formula; method; remark; result
cubic ZnS (100)/cubic BP (111)B junction; ML-r2SCAN+rVV10 with HSE06 band edges; -; valence-band edge of ZnS above that of BP -1.51 eV
tetragonal ThOTe (001)/cubic Ag2O (100) junction; ML-r2SCAN+rVV10 with HSE06 band edges; -; valence-band edge of ThOTe above that of Ag2O 0.33 eV
cubic RbBr (100)/orthorhombic Rb2PtS2 (013) junction; ML-r2SCAN+rVV10 with HSE06 band edges; -; valence-band edge of RbBr above that of Rb2PtS2 -2.75 eV
P21/c NdPO4(010) on P63/mmc WSe2(0001); ML-r2SCAN+rVV10 with HSE06 band edges; 4f levels left out; valence-band edge of NdPO4 above that of WSe2 -3.04 eV